Surrogate-model predictions

Compound  Space group  Case  Theory  Remark  Result
α-Ge  -  Zn at a Ge site beside a Mn_Ge substitution  surrogate HSE06  -  binding energy in the neutral charge state 1.08 eV
InGaZnO4  P2/m  single Li interstitial next to Ag occupying one Ga site, an ordered alloy  surrogate HSE06  -  binding energy of the complex formed via Ag_Ga(-1) + Li_i(+1) → Ag_Ga–Li_i(0) 0.74 eV
SiGe, ordered as zinc blende (the real alloy is random)  -  Pd_Si substitution beside a Ga_Si substitution  ML-predicted HSE06  -  stabilization energy of the pair in Ga_Si(-1) + Pd_Si(+1) + h⁺ → Ga_Si–Pd_Si(+1) 0.29 eV
monoclinic ZrO2  -  -1 state of B_i  ML-estimated HSE06  -  migration enthalpy 1.83 eV
CaF2  Fm-3m  substitutional I on the F sublattice diffusing with a F vacancy with charge +3, fluorite-type  surrogate r2SCAN  -  migration barrier 2.44 eV
β-Ga2O3  -  vacancy of Ga next to interstitial N  ML-HSE06  -  binding energy of the -1 complex 3.37 eV
diamond cubic Si  -  Ag on Si's site next to Al on Si's site  ML-predicted HSE06  -  binding energy for all-neutral constituents 1.37 eV
SiC  -  -3 state of vacancy-assisted Mg on C sites (with V_C), 3C  surrogate r2SCAN  -  migration barrier 4.3 eV
CoSi2  Fm-3m  Cu migration by the vacancy mechanism, fluorite-type, on Si's site, paired with a vacancy of Si  ML-estimated r2SCAN  -  kinetic barrier to long-range diffusion 1.71 eV
wurtzite ZnO  -  Ta on Zn's site next to interstitial Cu  ML-estimated HSE06  -  binding energy (positive if they attract) (Ta_Zn(+3) + Cu_i(+1) → Ta_Zn–Cu_i(+4)) -1.26 eV
zinc-blende GaSb  -  mobile interstitial S [0]  ML-predicted HSE06  -  migration enthalpy 0.9 eV
anatase TiO2  -  F atom occupying an O site paired with K replacing a Ti atom  ML-predicted HSE06  shallow levels aren't counted  (+2/+1) level measured from the valence band maximum 1.02 eV
monoclinic HfO2  P21/c  first-neighbour pair formed by interstitial Cr and the Zr_Hf substitutional defect  surrogate HSE06  -  fixed-charge binding energy (q = +4) 0.09 eV
zinc-blende GaP  -  Cl_i defect and O at a site normally held by P on neighbouring sites  ML-predicted HSE06  -  binding energy (positive if they attract) (Fermi level at the valence band's top) 0.45 eV
2H-WSe2  P63/mmc  nearest-neighbor pair of molybdenum at a tungsten site and manganese replacing a tungsten atom  ML-HSE06  shallow levels aren't counted  transition level for 0/-1 relative to the VBM 1.04 eV
zinc-blende CdTe  F-43m  fluorine substituting for tellurium beside barium substituting for cadmium  estimated HSE06  -  binding energy (positive if they attract) (Ba_Cd(0) + F_Te(-1) → Ba_Cd–F_Te(-1)) 0.92 eV
wurtzite BeO  -  C on O's site next to Cl on O's site  ML-HSE06  shallow levels aren't counted  transition level above valence band (+5/+4) 0.24 eV
bulk 2H-MoS2  -  nearest-neighbour pair of a single Cl atom replacing S and a single O atom replacing S  estimated HSE06  -  Fermi-level-dependent binding energy at the valence band's top 0.16 eV
alpha-quartz SiO2  P3221  complex of C substituting for O and Cu substituting for Si  ML-HSE06  -  neutral binding energy 5.99 eV
tetragonal SrTiO3  -  boron on the titanium site paired with zirconium at a titanium site  ML-estimated HSE06  -  binding energy (positive if they attract) (between neutral defects) 0.01 eV
hexagonal GaN  -  Sn on the Ga sublattice as a nearest neighbour of the Zr_Ga substitutional defect  ML-predicted HSE06  -  reaction energy gain for Sn_Ga(+1) + Zr_Ga(+1) + 2 e⁻ → Sn_Ga–Zr_Ga(0) -0.28 eV
zinc-blende ZnSe  F-43m  Te_Se-C_i complex  surrogate HSE06  shallow levels aren't counted  ε(0/-1) measured down from the conduction band edge 0.52 eV
Si3N4  -  interstitial Ti atom with charge 0, β-phase  ML-estimated r2SCAN  -  activation energy for migration 0.62 eV
In2O3  -  Mn_int carrying total charge +4, bixbyite  ML-predicted r2SCAN  -  migration barrier 1.45 eV
quartz-type GeO2  -  C in interstitial configuration carrying total charge 0  estimated HSE06  -  kinetic barrier to long-range diffusion 1.53 eV
orthorhombic Si2N2O  -  Be_Si substitution paired with fluorine at an oxygen site  ML-estimated HSE06  -  binding energy (Fermi level at mid-gap) 3.24 eV
C  Fd-3m  Be_C-Be_C complex  estimated HSE06  -  energy released by the reaction Be_C(0) + Be_C(+1) → Be_C–Be_C(+1) 4.34 eV
h-BN  P63/mmc  empty B lattice site immediately neighbouring substitutional Mg on the B site  ML-predicted HSE06  -  complex binding energy with E_F at the conduction band's bottom -0.47 eV
wurtzite AlN  -  La_Al-V_Al pair  estimated HSE06  shallow levels aren't counted  transition level above valence band (-2/-3) 2.95 eV
TaC  Fm-3m  F migration by the interstitial mechanism, rock-salt  surrogate r2SCAN  -  energy barrier for diffusion (excluding formation) 1.23 eV
zinc-blende ZnTe  -  complex of sulfur on the tellurium site and zirconium substituting for zinc  estimated HSE06  -  binding energy when E_F lies at the conduction band's bottom 0.39 eV
cuprite Cu2O  -  complex of fluorine substituting for oxygen and sodium in place of one copper atom  ML-estimated HSE06  -  binding energy evaluated at mid-gap 0.47 eV